Calculated results with some random noise added

[approximate HSE06] monoclinic HfO2 (P21/c), N on O's site (remark: N_O(+5) may not be converged): transition level above valence band (+5/+4) = 0.86 eV
[approximate HSE06] α-Al2O3, hafnium–hafnium defect pair (HfAl–HfAl): binding energy (positive if they attract) (Hf_Al(0) + Hf_Al(+1) → Hf_Al–Hf_Al(+1)) = 1.18 eV